Machine-learning estimates, not calculations

ML-HSE06 gives substitutional platinum complexed with a manganese interstitial defect in Si a binding energy for Pt_Si[0] + Mn_i[+1] ⇌ (Pt_Si-Mn_i)[+1] (positive means attraction) of 1.27 eV.
ML-predicted HSE06 predicts that a calcium atom occupying an indium lattice site complexed with a nitrogen interstitial defect in bixbyite In2O3 (Ia-3, #206) has a binding energy for Ca_In[−1] + N_i[+1] ⇌ (Ca_In-N_i)[0] (positive means attraction) of 0.94 eV.
ML-estimated HSE06 predicts that Si on Ge's site next to Zn on Ge's site in diamond-cubic Ge (Fd-3m) has a binding energy for p-type limit, EF = Ev (positive means attraction) of -0.05 eV.
surrogate HSE06 predicts that a silicon atom occupying a boron lattice site complexed with a sodium interstitial defect in zinc blende BN has a binding energy for Si_B[−1] + Na_i[0] ⇌ (Si_B-Na_i)[−1] (positive means attraction) of 2.27 eV.
ML-estimated HSE06 predicts that Si on O's site next to Zn on Al's site in θ-Al2O3 (C2/m) has a binding energy for neutral pair from neutral constituents (positive means attraction) of 2.75 eV.
ML-HSE06 predicts that a carbon atom occupying an oxygen lattice site complexed with a lutetium atom occupying a hafnium lattice site in HfO2 (Pca21, #29) has a binding energy for Fermi level at the host's own trapped hole's level (positive means attraction) of 0.81 eV.
surrogate HSE06 gives C on O's site next to Lu on Ti's site in rutile TiO2 (P42/mnm) a binding energy for C_O[−2] + Lu_Ti[−1] ⇌ (C_O-Lu_Ti)[−3] (positive means attraction) of -0.55 eV.
ML-predicted HSE06 gives a chlorine atom occupying a nitrogen lattice site complexed with an aluminum vacancy defect in AlN a binding energy for Cl_N[+2] + Vac_Al[−1] ⇌ (Cl_N-Vac_Al)[+1] (positive means attraction) of 3.56 eV.
ML-estimated HSE06 predicts that a beryllium atom occupying a hafnium lattice site complexed with a fluorine interstitial defect in ordered Hf0.5Zr0.5O2 (Pc, #7) (an ordered alloy) has a binding energy for Be_Hf[−2] + F_i[−1] ⇌ (Be_Hf-F_i)[−3] (positive means attraction) of 0.23 eV.
ML-estimated HSE06 gives an iron atom occupying a carbon lattice site complexed with a gallium atom occupying a silicon lattice site in zinc blende SiC a binding energy for Fe_C[+1] + Ga_Si[−1] ⇌ (Fe_C-Ga_Si)[0] (positive means attraction) of 1.06 eV.
ML-estimated HSE06 gives a beryllium atom occupying a tungsten lattice site complexed with a fluorine atom occupying a selenium lattice site in 2H-WSe2 (P63/mmc, #194) a binding energy for Be_W[−2] + F_Se[+1] ⇌ (Be_W-F_Se)[−1] (positive means attraction) of 1.8 eV.
ML-predicted HSE06 gives a silicon atom occupying a calcium lattice site complexed with a fluorine vacancy defect in CaF2 (Fm-3m, #225) a binding energy for Si_Ca[0] + Vac_F[+1] ⇌ (Si_Ca-Vac_F)[+1] (positive means attraction) of 0.78 eV.
ML-HSE06 predicts that a tellurium atom occupying an oxygen lattice site complexed with a copper interstitial defect in rutile GeO2 (P42/mnm, #136) has a binding energy for EF = Ev + Eg/2 (positive means attraction) of 0.57 eV.
ML-estimated HSE06 gives La on Ga's site next to S on N's site in wurtzite GaN (P63mc) a binding energy for La_Ga[0] + S_N[+1] ⇌ (La_Ga-S_N)[+1] (positive means attraction) of -0.11 eV.
surrogate HSE06 gives a chlorine atom occupying a selenium lattice site complexed with a lanthanum atom occupying a zinc lattice site in ZnSe a binding energy for neutral pair from neutral constituents (positive means attraction) of 0.2 eV.
ML-predicted HSE06 predicts that a barium atom occupying a silicon lattice site complexed with a silicon vacancy defect in alpha-quartz SiO2 has a binding energy for Ba_Si[+2] + Vac_Si[0] ⇌ (Ba_Si-Vac_Si)[+2] (positive means attraction) of 4.9 eV.